These calculated values have been blurred a little, so none is exact

Within approximate r2SCAN, S on interstitial sites, q = -2 in HfSiO4 [I41/amd] (zircon-type) (remark: In r2SCAN a form with the displaced host atom further from the guest, or the host further rearranged, lies up to 0.7 eV below the lowest compact form) is found to have a hopping barrier for long-range diffusion (along [0 0 1]) of 0.63 eV.
A complex of one Mg atom in place of a host In atom and Ti substituting for In at nearest-neighbour separation in bixbyite In2O3 was studied in approximate HSE06 (remark: the host may rearrange around Mg_In–Ti_In(+2); the host may rearrange around Mg_In(+1)), where its binding energy (positive if they attract) (Mg_In(+1) + Ti_In(+1) → Mg_In–Ti_In(+2)) equals -0.1 eV.
Within approximate HSE06, the Ca_Ga-Fe_Ga pair in wurtzite GaN is found to have a fixed-charge binding energy (q = +1) of 0.51 eV.
The Te_Sb-H_i pair in zinc-blende GaSb [F-43m] was studied in approximate HSE06 (remark: the host may rearrange around Te_Sb–H_i(0); at or just beyond a band edge in HSE06), where its (+2/0) level measured from the valence band maximum equals -0.01 eV.
Within approximate HSE06, Nb substituting for Hf paired with an interstitial H atom at nearest-neighbour distance in monoclinic HfO2 is found to have a binding energy associated with Nb_Hf(0) + H_i(-1) → Nb_Hf–H_i(-1) of 0.02 eV.
Substitutional Sn on the Al sublattice in wurtzite AlN was studied in approximate HSE06, where its distance of the +1/-1 level below the conduction band equals 1.12 eV.
Within approximate HSE06, a vacancy of In next to interstitial H in InGaZnO4 [P2/m] (an ordered alloy) (remark: v_In–H_i(+2) can rearrange into a lower defect; the host may rearrange around v_In–H_i(+2); the host may rearrange around v_In–H_i(+1)) is found to have a CBM-referenced depth of ε(+2/+1) of 3.41 eV.
Within approximate HSE06, the Au interstitial in the +1 charge state in TiO2 [I41/amd] (anatase) is found to have an activation energy for migration (in all three dimensions) of 0.6 eV.